Machine-learned estimates follow: all values approximate what the named method would give, and none is a calculation or measurement. Some random noise has been added.

Turning to Ga at a site normally held by Si at the Si(001) face beneath a layer of La3In (remark: an idealized interface), the ML-estimated r2SCAN interfacial segregation energy amounts to about -1.2 eV.
With the ML-estimated r2SCAN functional, the minimum segregation energy (interface minus semiconductor interior, at the most favourable site) for a substitutional In atom located at the Si(110)/TiPt3 boundary (remark: an idealized interface) works out to -1.6 eV.
In ML-estimated r²SCAN+rVV10, the relaxed separation work associated with a layer of Ir(111) on a substrate of YF3(111) with Si at a dose of 7.6e14 cm^-2 sandwiched between them (remark: this method failed a lab check: a work of adhesion's change between two substrates) is 0.64 J/m2.
Property: relaxed work of adhesion; system: RuSi(110) coated with In(101), with an amount of C equivalent to 0.36 ML at the boundary (remark: this method has passed no lab check, and failed one on pairs that react); ML-estimated r²SCAN+rVV10 value: 1.43 J/m2.
Entry for a copper atom occupying an indium lattice site adjacent to vanadium at an interstitial site in CuAu-I ordered In0.5Ga0.5As (atomically ordered alloy): ML-estimated HSE06 binding energy (positive if they attract) (between neutral defects) = 1.9 eV.
The ML-estimated HSE06 number for the binding energy (positive if they attract) (between neutral defects) of bismuth incorporated on the tungsten sublattice neighboring a vacancy on the selenium sublattice in 2H-tungsten diselenide (#194) is 1.9 eV.
For the Cr_i–Sb_Si complex in zincblende SiGe (F-43m, ordered alloy phase), the association energy (neutral pair from neutral constituents, isolated defects minus complex) expected from ML-estimated HSE06 is -0.30 eV.
For a nearest-neighbor Ta_Zn–Mo_Zn pair in ZnO, the binding energy (positive if they attract) (between neutral defects) expected from ML-estimated HSE06 is 0.2 eV.
Evaluating the binding energy (positive if they attract) (between neutral defects) for Cd(Ge)–Zn(i) in zincblende Si0.5Ge0.5 (ordered alloy) with ML-estimated HSE06 gives 1.99 eV.
Density functional theory with ML-estimated r2SCAN puts the segregation energy per atom (most stable interface position minus a position inside the semiconductor) for the Mg_Si substitutional defect at the Si(111) face beneath a layer of HfRh (remark: an idealized interface) at -2.92 eV.
The short answer is that the ML-estimated HSE06 neutral-interstitial binding energy for the Ni interstitial attached to a vacancy decorated with three S on adjacent substitutional sites in diamond cubic Si (Fd3̄m) is 1.8 eV.
For the work of adhesion (energy per area to part the interface into relaxed surfaces, leaving the impurity where the energy is lower) of the Sn(100)/ReB2(11-20) stack with a sheet density of 5.3e14 Cl atoms per cm² between the layers (remark: this method has passed no lab check, and failed one on pairs that react), ML-estimated r²SCAN+rVV10 yields about 1.1 J/m2.
For Br on O's site next to H on O's site in Cu2O (Pn-3m), the ML-estimated HSE06 binding energy (positive if they attract) (between neutral defects) is about 1.6 eV.
For the pairing energy for neutral defects (energy cost of separating the pair) for a H–B defect pair (H_i–B_Al) in B3 AlAs, the ML-estimated HSE06 value is 1.27 eV.
Note that the ML-estimated HSE06 binding energy E_b for neutral defects (energy released on pairing) for the Si_Ge-Fe_i associate in germanium is 0.3 eV.
The ML-estimated HSE06 data give the complex binding energy (sum of the two neutral formation energies minus that of the neutral pair) for the 1NN complex of the Zn adatom with a vacancy on the Mo sublattice in single-layer MoS2 as 4.07 eV.
Based on ML-estimated r2SCAN, the dopant segregation energy for an interstitial Cr atom at the buried interface of Si0.2Ti0.8O2-covered SiGe(001) (remark: an idealized interface; a learned potential made the glass) is estimated at -0.51 eV.
The ML-estimated HSE06 prediction for the binding energy for neutral pair from neutral constituents (energy released on pairing) of fluorine in an interstitial position complexed with zirconium in an interstitial position in zinc-blende Si0.5Ge0.5 (ordered alloy) is 1.3 eV.
